ML-r2SCAN meta-GGA predicts that the (11-21) surface of LaRhIn (space group P-62m) has a work function φ of 3.40 eV.

an ML model of a dielectric-dependent hybrid + SOC gives LaScO3/LaSc0.25Ga0.75O3, pseudomorphic on SrTiO3(001) (remark: this method failed a lab check) a conduction band discontinuity ΔEc (positive if higher in LaGa0.75Sc0.25O3) of 0.18 eV.

ML-r2SCAN meta-GGA gives Mg5Nb4O15 (space group P1) a CBM effective mass of 3.8 m0.

ML-r2SCAN meta-GGA predicts that the (101) surface of Er6Cu2Zn (space group Immm) has a work function φ of 3.52 eV.

ML-r2SCAN with HSE06 band edges predicts that MoSi2 on AlN(10-10) (remark: this method failed a lab check) has a ΦBn of 2.31 eV.

ML-HSE06 hybrid DFT predicts that a (100)-oriented surface of orthorhombic silver palladium fluoride (Ag3PdF6) (space group #69) (from the bulk band edges) has an ionization energy of 7.49 eV.

ML-r2SCAN on a learned potential's paths gives vacancy-mediated S self-diffusion in monoclinic nickel sulfide (Ni5S8) (space group #12) (ion charge: -2, path: the easiest) a diffusion energy barrier of 1.23 eV.

an ML model of a learned potential predicts that amorphous silicon-arsenic-selenium (23 at.% Si, 11 at.% As and 66 at.% Se) has a volumetric mass density of 3.35 g/cm^3.

ML-r2SCAN meta-GGA gives tetragonal intermetallic Sc5Zn4Ga (space group #123) a formation energy per atom of -0.47 eV/atom.

ML-r2SCAN meta-GGA gives a (102)-oriented surface of monoclinic tin germanide (SnGe) (space group #11) a surface energy per unit area of 0.80 J/m2.

ML-r2SCAN+rVV10 predicts that rhombohedral AlF3·6H2O (space group #167) has a mh* of 10.1 m0.

ML-r2SCAN meta-GGA gives trigonal MnTlAs3S6 (space group #159) (at 300 kelvin) a phonon thermal conductivity of the isotopically pure crystal of 0.65 W/m-K.

ML-r2SCAN+rVV10 predicts that Fm-3m Pt(100) on Pbcn AlTaO4(010) (remark: this method failed a lab check) has a work of interfacial separation of 1.36 J/m2.

ML-r2SCAN with hybrid band edges predicts that the amorphous P0.5Ta0.5O1.22N0.52/GaN insulator-semiconductor interface (remark: a learned potential made the glass; this method failed a lab check) has an electron tunneling barrier of 1.56 eV.

ML-r2SCAN+D3 predicts that amorphous germanium-silicon-selenium (13 at.% Ge, 60 at.% Si and 27 at.% Se) (remark: a learned potential made the glass) has a formation energy E_f of -0.23 eV/atom.

ML-r2SCAN meta-GGA predicts that orthorhombic FeKTeO5 (space group #39) has an estimated energy gap of 1.46 eV.